ML estimates (not simulated directly):

crystal & space group & system & theory & remark & E(1+/0) - E$_{VBM}$ [eV] \\
\hline
CsLaGa$_{4}$S$_{8}$ & Pc, monoclinic & antisite lanthanum on the gallium sublattice (LaGa) & ML-HSE06 & further charges may be stable & 0.73 \\
Cu$_{2}$CdGeSe$_{4}$ & I$\bar{4}$2m, tetragonal & hydrogen interstitial defect (H$_{i}$) & ML-r2SCAN with HSE06 band edges & further charges may be stable & 0.83 \\